Approximate values from a learned model for real and hypothetical materials (not simulated directly).

## bilayer TaInTe2
ML-r2SCAN+rVV10 results
remark: this method failed a lab check
ideal work of separation: 0.368 J m-2

## bilayer PdO2
ML-r2SCAN+rVV10 results
remark: this method failed a lab check
ideal work of separation: 0.384 J m-2

## bilayer VCl3
ML-r2SCAN+rVV10 results
remark: this method failed a lab check
ideal work of separation: 0.199 J m-2

## bilayer CrAs2S7
ML-r2SCAN+rVV10 results
remark: this method failed a lab check
ideal work of separation: 0.240 J m-2

## bilayer FeOBr
ML-r2SCAN+rVV10 results
remark: this method failed a lab check
ideal work of separation: 0.232 J m-2

## bilayer ThNI
ML-r2SCAN+rVV10 results
remark: this method failed a lab check
ideal work of separation: 0.277 J m-2

## bilayer Ti2AsSe2
ML-r2SCAN+rVV10 results
remark: this method failed a lab check
ideal work of separation: 0.373 J m-2

## bilayer SnSSe
ML-r2SCAN+rVV10 results
remark: this method failed a lab check
ideal work of separation: 0.252 J m-2

## bilayer MgCoSe4
ML-r2SCAN+rVV10 results
remark: this method failed a lab check
ideal work of separation: 0.461 J m-2

## bilayer TaNi2Se3
ML-r2SCAN+rVV10 results
remark: this method failed a lab check
ideal work of separation: 0.343 J m-2

## bilayer VGeTe3
ML-r2SCAN+rVV10 results
remark: this method failed a lab check
ideal work of separation: 0.299 J m-2

## bilayer Cd(OH)2
ML-r2SCAN+rVV10 results
remark: this method failed a lab check
ideal work of separation: 0.549 J m-2

## bilayer HfO2
ML-r2SCAN+rVV10 results
remark: this method failed a lab check
ideal work of separation: 0.425 J m-2

## bilayer Bi2SeTe2
ML-r2SCAN+rVV10 results
remark: this method failed a lab check
ideal work of separation: 0.296 J m-2

## bilayer SnPO3F
ML-r2SCAN+rVV10 results
remark: this method failed a lab check
ideal work of separation: 0.312 J m-2

## bilayer CaAl2Se6
ML-r2SCAN+rVV10 results
remark: this method failed a lab check
ideal work of separation: 0.283 J m-2

## bilayer Nb2C
ML-r2SCAN+rVV10 results
remark: this method failed a lab check
ideal work of separation: 0.417 J m-2

## bilayer ZnPSe3
ML-r2SCAN+rVV10 results
remark: this method failed a lab check
ideal work of separation: 0.260 J m-2

## bilayer Ti2SbS2
ML-r2SCAN+rVV10 results
remark: this method failed a lab check
ideal work of separation: 0.396 J m-2

## bilayer SrBi2O4
ML-r2SCAN+rVV10 results
remark: this method failed a lab check
ideal work of separation: 0.353 J m-2

## bilayer InTe2I
ML-r2SCAN+rVV10 results
remark: this method failed a lab check
ideal work of separation: 0.243 J m-2

## bilayer RhNiSe4
ML-r2SCAN+rVV10 results
remark: this method failed a lab check
ideal work of separation: 0.672 J m-2

## bilayer GeTe
ML-r2SCAN+rVV10 results
remark: this method failed a lab check
ideal work of separation: 0.343 J m-2

## bilayer MnAsS4
ML-r2SCAN+rVV10 results
remark: this method failed a lab check
ideal work of separation: 0.296 J m-2